Compound, Symmetry, Theory, Bulk modulus [GPa]
CsNa2YI6, C2, ML-r²SCAN+rVV10, 11.8